Rough figures, taken from calculations and perturbed at random.

Note on the Ni(Tc) alloy at 650 K: free energy of segregation to grain boundaries with approximate DFT (r2SCAN) is -0.4 eV.
Next is the Ru(Ni) alloy at 700 K, where approximate DFT (r2SCAN) puts the free energy of segregation to grain boundaries at -0.52 eV.
Next is the Cu(La) alloy at 900 K, where approximate DFT (r2SCAN) puts the free energy of segregation to grain boundaries at -2.0 eV.
At the approximate DFT (r2SCAN) level, the free energy of segregation to grain boundaries for W in Rh at 600 K is -0.25 eV.
